{"compound": "BaZrB2O6", "space_group": "R-3, no. 148", "system": "(01-12) surface plane", "method": "ML-DFT-r2SCAN", "ionization potential [eV]": 6.89}
{"compound": "SrO", "space_group": "Cmcm, no. 63", "system": "(130) surface plane", "method": "ML-DFT-r2SCAN", "ionization potential [eV]": 3.42}
{"compound": "Al3HoC3", "space_group": "P63/mmc, no. 194", "system": "(0001) surface plane", "method": "ML-DFT-r2SCAN", "remark": "4f levels left out", "ionization potential [eV]": 2.34}
{"compound": "Ta2Mn3O8", "space_group": "I41/a, no. 88", "system": "(112) surface plane", "method": "ML-r²SCAN+U", "ionization potential [eV]": 5.64}
{"compound": "RhCaLiH6", "space_group": "F-43m, no. 216", "system": "(110) surface plane", "method": "ML-DFT-r2SCAN", "ionization potential [eV]": 5.94}
{"compound": "K3SbO", "space_group": "Cm, no. 8", "system": "(010) surface plane", "method": "ML-r²SCAN+rVV10", "ionization potential [eV]": 2.44}
{"compound": "K2WO6Te", "space_group": "P213, no. 198", "system": "(110) surface plane", "method": "ML-DFT-r2SCAN", "ionization potential [eV]": 6.11}
{"compound": "Sc2RaF8", "space_group": "C2/m, no. 12", "system": "(11-1) surface plane", "method": "ML-DFT-r2SCAN", "ionization potential [eV]": 9.02}